{"formula": "SrLaAgSe2S", "sg": "Cmcm", "xc": "ML-DFT-r2SCAN", "total (electronic + ionic) dielectric constant": 15.8}
{"formula": "BaGdOF3", "sg": "P2_1/c", "xc": "ML-DFT-r2SCAN", "total (electronic + ionic) dielectric constant": 12.6}
{"formula": "I4/mmm BaO2(001) on P4/nmm ThOSe(001)", "xc": "ML-r2SCAN+rVV10 with HSE06 band edges", "valence band discontinuity ΔE_v (positive if higher in BaO2) [eV]": 0.19}
{"formula": "Mg8Cd3ZnS12", "sg": "P1", "xc": "ML-HSE06 with spin-orbit coupling where it matters, averaged at 300 K, over all directions", "average effective mass of holes with the HSE06 hybrid functional [m_0]": 1.68}
{"formula": "Cs8Zr4Ti10TaSiAsO35", "sg": "P1", "xc": "ML-DFT-HSE06", "predicted VBM–CBM gap [eV]": 3.09}
{"formula": "AlCrO4F", "sg": "C2/m", "case": "Mg replacing Al, growth conditions giving the lowest defect formation energy", "xc": "ML-r2SCAN+rVV10 with HSE06 band edges", "remark": "further charges may be stable", "defect formation energy with E_F halfway between the VBM and CBM [eV]": 1.46}
{"formula": "melt-quenched amorphous Ga14Ge35Se51", "xc": "ML-DFT-r2SCAN", "remark": "a learned potential made the glass", "static k value": 18.6}
{"formula": "Th2Cu3Ni2Sn", "sg": "P4/mbm", "case": "(211) surface", "xc": "ML-DFT-r2SCAN", "electron work function [eV]": 3.56}
{"formula": "NaRaAgSnTe4", "sg": "I-4", "case": "(110) surface", "xc": "ML-DFT-r2SCAN", "surface energy γ [J/m²]": 0.29}
{"formula": "amorphous Ta72Ca14Al14 oxynitride with 82% N", "xc": "ML-r2SCAN+rVV10", "remark": "a learned potential made the glass", "mass density (ρ) [g/cc]": 8.09}
{"formula": "LaZn4/Si (111) interface", "xc": "ML-DFT-r2SCAN", "interfacial energy γ [J/m²]": 0.44}
{"formula": "ordered Mg0.5Zn0.5O", "sg": "I-42d", "case": "(102) surface", "xc": "ML-DFT-r2SCAN", "ionization potential (IP) [eV]": 5.75}
{"formula": "MoAu3", "sg": "I4/mmm", "xc": "ML-r2SCAN, quasi-harmonic to first order", "average linear CTE at 300 K (r2SCAN) [×10⁻⁶ K⁻¹]": 13.6}
{"formula": "TaIrIn", "sg": "Pna2_1", "case": "neutral Ir vacancy, iridium-rich environment", "xc": "ML-DFT-r2SCAN", "ΔE_f [eV]": 2.78}
{"formula": "melt-quenched amorphous Co86H10Hf4", "xc": "ML-DFT-r2SCAN", "remark": "a learned potential made the glass; the modulus is about 15% above a fully relaxed glass's", "elastic modulus [GPa]": 148}
{"formula": "C8H6N2O2", "sg": "P-1", "case": "C_N + N_C antisite pair, charge: 0", "xc": "ML-DFT-r2SCAN", "close anti-site pair energy [eV]": 1.02}
{"formula": "Bi3ScTe6", "sg": "R-3", "case": "Bi and Sc on each other's sites, charge: 0", "xc": "ML-r2SCAN+rVV10", "close anti-site pair energy [eV]": 0.15}
{"formula": "La3Y3ZnAu5", "sg": "Cm", "xc": "ML-DFT-r2SCAN", "incompressibility [GPa]": 71}
{"formula": "MgPd (110)/MgGeAs2 (100)", "xc": "ML-r2SCAN+rVV10 with HSE06 band edges", "remark": "this method failed a lab check", "electron injection barrier [eV]": 0.86}
{"formula": "Y4BiAs3", "sg": "P6_3/mmc", "case": "(10-10) surface", "xc": "ML-r2SCAN+rVV10", "electron work function [eV]": 4.00}
{"formula": "crystalline HfZrN2 on amorphous ZrO2", "xc": "ML-DFT-r2SCAN", "remark": "a learned potential made the glass", "ideal work of separation with unrelaxed surfaces [J/m²]": 2.41}
{"formula": "Ca3Sb", "sg": "I-4", "xc": "ML-DFT-HSE06", "predicted VBM–CBM gap [eV]": 0.00}
{"formula": "CsBaGeSe3", "sg": "Fddd", "case": "(013) surface", "xc": "ML-DFT-r2SCAN", "ionization potential (IP) [eV]": 4.17}
{"formula": "AlGeSe", "sg": "R-3m", "case": "neutral Se vacancy, Se-rich", "xc": "ML-r2SCAN+rVV10", "ΔE_f [eV]": 4.11}
{"formula": "melt-quenched amorphous La2O3-HfO2-Al2O3 (41.3 mol% HfO2 and 14.3 mol% Al2O3, balance La2O3)", "xc": "ML-r2SCAN with HSE06's shift", "remark": "a learned potential made the glass; this method failed a lab check", "predicted Tauc bandgap E_g [eV]": 5.43}
{"formula": "RhTe2 contact to WSSe monolayer (S side down)", "xc": "ML-r2SCAN+rVV10 with HSE06 band edges", "remark": "this method failed a lab check", "electron injection barrier [eV]": 0.88}
{"formula": "melt-quenched amorphous Hf0.85Si0.15OxNy (N/(N+O) = 0.13)", "xc": "ML-DFT-r2SCAN", "remark": "a learned potential made the glass", "static k value": 17.7}
{"formula": "SrGeN2", "sg": "I-42d", "case": "(100) surface, from the bulk band edges", "xc": "ML-DFT-HSE06", "ionization potential (IP) [eV]": 5.34}
{"formula": "BaAl2H8", "sg": "P4/mnc", "xc": "ML-DFT-r2SCAN", "total (electronic + ionic) dielectric constant": 10.2}
{"formula": "melt-quenched amorphous HfO2-TiO2-SrO (21 mol% TiO2 and 17 mol% SrO, balance HfO2)", "xc": "ML-r2SCAN+rVV10", "remark": "a learned potential made the glass", "elastic modulus [GPa]": 119}
{"formula": "PtAu2MoO6", "sg": "Pbca", "xc": "ML-DFT (LDA)", "incompressibility [GPa]": 74}
{"formula": "Sr2CuSn2Au3", "sg": "P-3m1", "xc": "ML-DFT-r2SCAN", "shear modulus G [GPa]": 21.6}